Estimated by a model fitted to DFT

[ML-estimated HSE06 hybrid DFT] monoclinic HfO2 (P2_1/c, monoclinic), La_Hf-Li_Hf associate: binding energy (positive if they attract) (La_Hf(-1) + Li_Hf(-1) → La_Hf–Li_Hf(-2)) = 0.87 eV
[surrogate HSE06 hybrid DFT] diamond cubic Si (Fd-3m, cubic), complex of a Pt substitutional and an interstitial vanadium atom: binding energy (positive if they attract) (Pt_Si(-1) + vanadium_i(0) → Pt_Si–vanadium_i(-1)) = 1.54 eV